At room temperature, Ca₃Ta₂CuO₉ has an ML-estimated highest optical phonon frequency of 890 cm^-1.

One useful number: Na₄Fe₂Te₁₂P₃ has an ML-estimated average volume per atom of 30.9 Å³.

Q: What is the ML-estimated refractive index of CeSbS₄?
A: 2.9.

Per our discussion, Na₃EuBr₆ (P-31c) has an ML-estimated unit-cell parameter a of 9.81 Å.

The room-temperature ML-estimated Young's modulus for Na₃Pr₁₄Ru₆S₃₆ (R-3c) is approximately 79 GPa.

Figure 3. Structure of TiFeCuAl, whose ML-estimated indentation hardness is 4.7 gigapascals.

Moreover, Na2Cd0.99Zn0.01SnS4 has an ML-estimated band gap E_g of 2.45 electron-volts.

BMoSe — ML-estimated Debye temperature: 370 K